{"compound": "BL In2Te5 (SG #15)", "method": "ML-r2SCAN+rVV10", "remark": "this method failed a lab check", "energy per unit area required to separate the layers [J/m^2]": 0.283}
{"compound": "stannite SnZnAg2S4", "system": "Va_Ag defect", "method": "ML-r2SCAN with HSE06 band edges", "remark": "further charges may be stable", "ε(0/1-) − E_v [eV]": 0.09}
{"compound": "Nb2TeS3I4", "space_group": "P-1", "system": "interstitial Li", "method": "an ML model of the study of a defect (r2SCAN+rVV10, against HSE06's band edges)", "remark": "further charges may be stable", "defect formation energy at mid-gap under the most favorable growth conditions [eV]": 0.97}
{"compound": "amorphous Pb51Hf27Nb22 oxide", "method": "ML-r2SCAN with HSE06's shift", "remark": "a learned potential made the glass; this method failed a lab check", "estimated Tauc optical gap [eV]": 3.41}
{"compound": "TaHfAs", "space_group": "No. 62", "system": "(001) surface plane", "method": "ML-r²SCAN", "E_vac − E_F [eV]": 4.09}
{"compound": "TiHf4O10", "space_group": "P-1", "system": "(112) surface, from the bulk band edges", "method": "ML-r²SCAN", "E_vac − E_VBM [eV]": 7.21}
{"compound": "ordered CdSe0.5Te0.5", "space_group": "No. 123", "method": "ML-r2SCAN+rVV10", "estimated band-gap energy [eV]": 0.00}
{"compound": "bcc Mo(110) on a trigonal Pr2O2Se(0001) substrate", "method": "ML-r2SCAN+rVV10 with HSE06 band edges", "remark": "this method failed a lab check; 4f levels left out", "electron injection barrier [eV]": 0.86}
{"compound": "1L-PtTe2 on a PdBi2 electrode", "method": "ML-r2SCAN+rVV10 with HSE06 band edges", "remark": "this method failed a lab check", "electron injection barrier [eV]": 0.54}
{"compound": "CdSe", "space_group": "No. 186", "system": "Cd_i defect, optimal growth conditions for forming the defect", "method": "ML-r2SCAN with HSE06 band edges", "remark": "further charges may be stable", "ΔH_f (E_F = E_VBM + E_g/2) [eV]": 0.51}
{"compound": "SnAu3Cs4", "space_group": "No. 217", "system": "(110) surface plane", "method": "an ML model of the study of adsorption in HSE06 (starting from r2SCAN+rVV10's structures)", "adsorption energy E_ads of O at the HSE06 level [eV]": 0.40}
{"compound": "Co2Ni6O9", "space_group": "No. 162", "system": "(2-1-12) surface plane", "method": "ML-r²SCAN", "E_vac − E_VBM [eV]": 4.79}